Crystal; Space group; System; Theory; Remark; Result
C7H13Br2Hf3OPt; No. 2; -; ML-r2SCAN with spin–orbit coupling; -; r2SCAN gap with the coupling 2.08 eV
C5H3BiN5O2; No. 14; -; ML-r2SCAN+rVV10; -; estimated least direct gap slope with log volume 0.83 eV
Th3P4-type La3Se4; -; -; ML-r2SCAN+rVV10; -; elastic constant (C12) 47 GPa
Bi2CaMnO6; No. 20; at T = 300 K; ML-r2SCAN+U; -; lattice thermal conductivity (c) 1.74 W/(m K)
TmCuZnAs2; P3m1; (10-10) surface; ML-r2SCAN+rVV10; -; tensile surface stress averaged over directions 0.11 N/m
O4SnTe12Th3; No. 89; -; ML-r2SCAN meta-GGA; -; hole mass (in the ab plane) 0.48 m_e
Bi2Rh; No. 205; -; ML-r2SCAN+rVV10; -; states at Fermi level 0.64 per eV per atom
AgCuLa; No. 189; -; ML-r2SCAN meta-GGA; -; widest phonon gap 2 cm-1
WO3(−101)–Hf(0001) interface; -; -; ML-r2SCAN+rVV10; this method failed a lab check; work of adhesion (at most twice the metal's surface energy) 2.77 J/m²
Cl7GeY; No. 14; at T = 300 K; ML-r2SCAN meta-GGA; -; isochoric heat capacity 1.37 MJ/(m³ K)
ordered Mg0.5Cd0.5CoS2; No. 2; -; ML-r2SCAN meta-GGA; -; vibrational free energy (100 K) 35.3 meV/atom
Y2ZrPt2; P4/mbm; -; ML-r2SCAN meta-GGA; -; interband ε2 (3 eV) 10.3
amorphous As41Ta29Se30; -; -; ML-r2SCAN+rVV10; a learned potential made the glass; mean bond length 2.538 Å
glassy Hf–P–Sr–O–N (17.7 at.% Hf, 13.2 at.% P, 3.8 at.% Sr, 51.6 at.% O and 13.7 at.% N); -; -; ML-r2SCAN with HSE06's shift; "a learned potential made the glass; this method failed a lab check"; refractive index at 633 nm 1.943
amorphous Ba52Na29Zr11Si8 oxide; -; -; ML-r2SCAN with HSE06's shift; "a learned potential made the glass; this method failed a lab check"; refractive index at 633 nm 1.875
VNi6Sn2Ge3; P2/m; -; ML-r2SCAN meta-GGA; -; states at Fermi level 0.488 per eV per atom
Ag3Sb; No. 139; -; ML-r2SCAN meta-GGA; -; interband ε2 (1.5 eV) 27.4
Au4Fe3Sc; No. 166; -; ML-r2SCAN meta-GGA; -; resistivity times mean free path 14.2 ×10⁻¹⁶ Ω m²
Co3Mg2Ti; No. 123; -; ML-r2SCAN meta-GGA; -; highest plasma frequency 3.97 eV
YMg4Pt15; P4/mmm; -; ML-r2SCAN meta-GGA; -; daylight through a 10 nm film 16.2 %
MoB2(10−14)–Na(110) interface; -; -; ML-r2SCAN+rVV10; this method failed a lab check; work of adhesion (at most twice the metal's surface energy) 0.53 J/m²
Cl6MnNa2; No. 15; -; ML-r2SCAN+U; -; estimated gap slope with log volume 0.20 eV
CsSe2Tl; No. 15; -; ML-r2SCAN+rVV10 and r2SCAN; -; mean longitudinal polar phonon 13.7 meV
CaZrO3(001) [Pnma]/BiScO3(010) [Cc] heterojunction, coincidence cell 2; -; -; ML-r2SCAN+rVV10 with HSE06 band edges; -; conduction offset (film less substrate) 1.29 eV